Predictions of a model fitted to DFT for real and hypothetical materials.

With an ML model of a dielectric-dependent hybrid + SOC, we obtain for the junction between β-Al0.5In0.25Ga1.25O3 and β-(AlxGa1−x)2O3 (x = 0.75), strained to β-Al1.25In0.5Ga0.25O3 (−201) (remark: this method failed a lab check) a ΔE_c (β-Al1.5Ga0.5O3 relative to β-Al0.5In0.25Ga1.25O3) of 0.87 eV.

With an ML model of a dielectric-dependent hybrid + SOC, we obtain for β-AlGaO3/β-Al0.75In0.5Ga0.75O3 on β-Al0.5Sc0.5GaO3(010) (remark: this method failed a lab check) a ΔE_c (β-Al0.75In0.5Ga0.75O3 relative to β-AlGaO3) of -1.23 eV.

With an ML model of a dielectric-dependent hybrid + SOC, we obtain for the junction between β-(InxGa1−x)2O3 (x = 0.125) and β-AlxIn1−xGaO3 (x = 0.5), strained to β-Al0.75Ga1.25O3 (001) (remark: this method failed a lab check) a ΔE_c (β-Al0.5In0.5GaO3 relative to β-In0.25Ga1.75O3) of 0.10 eV.

Calculations on β-Al1.25In0.25Ga0.5O3/β-Al0.5In0.25Ga1.25O3 on β-Al0.75Ga1.25O3(010) with an ML model of a dielectric-dependent hybrid + SOC (remark: this method failed a lab check) yield a ΔE_c (β-Al0.5In0.25Ga1.25O3 relative to β-Al1.25In0.25Ga0.5O3) of -0.54 eV.

Calculations on the junction between Ca0.5Pb0.5Zr0.5Hf0.5O3 and BaxPb1−xTiO3 (x = 0.5), strained to SrHf0.5Sn0.5O3 (001) with an ML model of a dielectric-dependent hybrid + SOC (remark: this method failed a lab check) yield a ΔE_c (Ba0.5Pb0.5TiO3 relative to Ca0.5Pb0.5Zr0.5Hf0.5O3) of -2.11 eV.

Calculations on the junction between β-AlGaO3 and β-Al0.75In0.5Ga0.75O3, strained to β-Al1.25Ga0.75O3 (010) with an ML model of a dielectric-dependent hybrid + SOC (remark: this method failed a lab check) yield a ΔE_c (β-Al0.75In0.5Ga0.75O3 relative to β-AlGaO3) of -1.33 eV.

With an ML model of a dielectric-dependent hybrid + SOC, we obtain for the junction between β-Al0.75In0.5Ga0.75O3 and β-(AlxGa1−x)2O3 (x = 0.25), strained to β-In0.5Ga1.5O3 (010) (remark: this method failed a lab check) a ΔE_c (β-Al0.5Ga1.5O3 relative to β-Al0.75In0.5Ga0.75O3) of 0.29 eV.

With an ML model of a dielectric-dependent hybrid + SOC, we obtain for the junction between β-(AlxGa1−x)2O3 (x = 0.125) and β-Ga2O3, strained to β-Al1.25Ga0.75O3 (001) (remark: this method failed a lab check) a ΔE_c (β-Ga2O3 relative to β-Al0.25Ga1.75O3) of -0.22 eV.

With an ML model of a dielectric-dependent hybrid + SOC, we obtain for the junction between β-(AlxGa1−x)2O3 (x = 0.375) and β-AlxIn1−xGaO3 (x = 0.5), strained to β-Al0.5Ga1.5O3 (010) (remark: this method failed a lab check) a ΔE_c (β-Al0.5In0.5GaO3 relative to β-Al0.75Ga1.25O3) of -0.97 eV.

Calculations on the junction between β-AlGaO3 and β-Al0.75In0.5Ga0.75O3, strained to β-AlIn0.5Ga0.5O3 (010) with an ML model of a dielectric-dependent hybrid + SOC (remark: this method failed a lab check) yield a ΔE_c (β-Al0.75In0.5Ga0.75O3 relative to β-AlGaO3) of -1.03 eV.

Calculations on the junction between β-Ga2O3 and β-(AlxIn1−x)2O3 (x = 0.75), strained to β-Al1.25Ga0.75O3 (−201) with an ML model of a dielectric-dependent hybrid + SOC (remark: this method failed a lab check) yield a ΔE_c (β-Al1.5In0.5O3 relative to β-Ga2O3) of 0.93 eV.

Calculations on the junction between CaZrO3 and LaGaxSc1−xO3 (x = 0.25), strained to SrTiO3 (001) with an ML model of a dielectric-dependent hybrid + SOC (remark: this method failed a lab check) yield a ΔE_c (LaGa0.25Sc0.75O3 relative to CaZrO3) of 0.74 eV.

Calculations on LaInO3/La0.5Bi0.5InO3 on PrScO3(001) with an ML model of a dielectric-dependent hybrid + SOC (remark: this method failed a lab check) yield a ΔE_c (La0.5Bi0.5InO3 relative to LaInO3) of -0.36 eV.

Calculations on β-Al1.5Ga0.5O3/β-Ga2O3 on β-Al0.5Ga1.5O3(−201) with an ML model of a dielectric-dependent hybrid + SOC (remark: this method failed a lab check) yield a ΔE_c (β-Ga2O3 relative to β-Al1.5Ga0.5O3) of -1.25 eV.

Calculations on the junction between BiAlxSc1−xO3 (x = 0.25) and BaSnO3, strained to BaTiO3 (001) with an ML model of a dielectric-dependent hybrid + SOC (remark: this method failed a lab check) yield a ΔE_c (BaSnO3 relative to BiAl0.25Sc0.75O3) of -1.31 eV.

With an ML model of a dielectric-dependent hybrid + SOC, we obtain for the junction between β-Al1.25In0.5Ga0.25O3 and β-(AlxGa1−x)2O3 (x = 0.375), strained to β-Al1.5Ga0.5O3 (−201) (remark: this method failed a lab check) a ΔE_c (β-Al0.75Ga1.25O3 relative to β-Al1.25In0.5Ga0.25O3) of 0.15 eV.

Calculations on the junction between PbZrxSn1−xO3 (x = 0.75) and LaxBi1−xInO3 (x = 0.5), strained to SrTiO3 (001) with an ML model of a dielectric-dependent hybrid + SOC (remark: this method failed a lab check) yield a ΔE_c (La0.5Bi0.5InO3 relative to PbZr0.75Sn0.25O3) of 0.87 eV.

Calculations on the junction between β-Al1.25In0.5Ga0.25O3 and β-(AlxGa1−x)2O3 (x = 0.375), strained to β-Al0.5In0.25Ga1.25O3 (001) with an ML model of a dielectric-dependent hybrid + SOC (remark: this method failed a lab check) yield a ΔE_c (β-Al0.75Ga1.25O3 relative to β-Al1.25In0.5Ga0.25O3) of 0.13 eV.

With an ML model of a dielectric-dependent hybrid + SOC, we obtain for the junction between KxNa1−xNbO3 (x = 0.5) and SrHfxSn1−xO3 (x = 0.25), strained to K0.5Na0.5NbO3 (001) (remark: this method failed a lab check) a ΔE_c (SrHf0.25Sn0.75O3 relative to K0.5Na0.5NbO3) of 1.97 eV.

With an ML model of a dielectric-dependent hybrid + SOC, we obtain for β-Al1.25Ga0.75O3/β-Al0.25In0.5Ga1.25O3 on β-Al0.5Ga1.5O3(−201) (remark: this method failed a lab check) a ΔE_c (β-Al0.25In0.5Ga1.25O3 relative to β-Al1.25Ga0.75O3) of -1.19 eV.

With an ML model of a dielectric-dependent hybrid + SOC, we obtain for the junction between β-Ga2O3 and β-AlxIn1−xGaO3 (x = 0.5), strained to β-Al1.25In0.25Ga0.5O3 (001) (remark: this method failed a lab check) a ΔE_c (β-Al0.5In0.5GaO3 relative to β-Ga2O3) of -0.08 eV.

Calculations on the junction between NaSbO3 and Sr0.5Pb0.5Hf0.5Ti0.5O3, strained to LaAlO3 (001) with an ML model of a dielectric-dependent hybrid + SOC (remark: this method failed a lab check) yield a ΔE_c (Sr0.5Pb0.5Hf0.5Ti0.5O3 relative to NaSbO3) of 1.43 eV.

Calculations on the junction between SrHfxSn1−xO3 (x = 0.75) and BaTiO3, strained to Sr0.5Pb0.5SnO3 (001) with an ML model of a dielectric-dependent hybrid + SOC (remark: this method failed a lab check) yield a ΔE_c (BaTiO3 relative to SrHf0.75Sn0.25O3) of -2.66 eV.

With an ML model of a dielectric-dependent hybrid + SOC, we obtain for the junction between BaSnO3 and LaxY1−xLuO3 (x = 0.5), strained to SrTiO3 (001) (remark: this method failed a lab check) a ΔE_c (La0.5Y0.5LuO3 relative to BaSnO3) of 3.95 eV.

Calculations on PbHfO3/Ba0.5Pb0.5Zr0.5Ge0.5O3 on SrTiO3(001) with an ML model of a dielectric-dependent hybrid + SOC (remark: this method failed a lab check) yield a ΔE_c (Ba0.5Pb0.5Zr0.5Ge0.5O3 relative to PbHfO3) of 0.87 eV.

Calculations on the junction between β-(AlxGa1−x)2O3 (x = 0.625) and β-Ga2O3, strained to β-Ga2O3 (001) with an ML model of a dielectric-dependent hybrid + SOC (remark: this method failed a lab check) yield a ΔE_c (β-Ga2O3 relative to β-Al1.25Ga0.75O3) of -1.10 eV.

With an ML model of a dielectric-dependent hybrid + SOC, we obtain for β-Al0.75Ga1.25O3/β-Al1.5In0.5O3 on β-Al0.75In0.5Ga0.75O3(010) (remark: this method failed a lab check) a ΔE_c (β-Al1.5In0.5O3 relative to β-Al0.75Ga1.25O3) of 0.11 eV.

Calculations on the junction between β-Ga2O3 and β-Al0.75In0.5Ga0.75O3, strained to β-Al0.75In0.25GaO3 (−201) with an ML model of a dielectric-dependent hybrid + SOC (remark: this method failed a lab check) yield a ΔE_c (β-Al0.75In0.5Ga0.75O3 relative to β-Ga2O3) of 0.24 eV.

Calculations on β-Al0.25Ga1.75O3/β-Al1.25In0.25Ga0.5O3 on β-Al0.5In0.25Ga1.25O3(−201) with an ML model of a dielectric-dependent hybrid + SOC (remark: this method failed a lab check) yield a ΔE_c (β-Al1.25In0.25Ga0.5O3 relative to β-Al0.25Ga1.75O3) of 0.62 eV.

Calculations on the junction between LaScO3 and KTaO3, strained to Ba0.5Pb0.5Zr0.5Ti0.5O3 (001) with an ML model of a dielectric-dependent hybrid + SOC (remark: this method failed a lab check) yield a ΔE_c (KTaO3 relative to LaScO3) of -2.47 eV.

Calculations on the junction between β-(InxGa1−x)2O3 (x = 0.125) and β-Al0.25In0.25Ga1.5O3, strained to β-Al1.25In0.25Ga0.5O3 (−201) with an ML model of a dielectric-dependent hybrid + SOC (remark: this method failed a lab check) yield a ΔE_c (β-Al0.25In0.25Ga1.5O3 relative to β-In0.25Ga1.75O3) of 0.16 eV.

With an ML model of a dielectric-dependent hybrid + SOC, we obtain for the junction between β-Al1.5In0.25Ga0.25O3 and β-AlGaO3, strained to β-Al1.5In0.25Ga0.25O3 (001) (remark: this method failed a lab check) a ΔE_c (β-AlGaO3 relative to β-Al1.5In0.25Ga0.25O3) of 0.07 eV.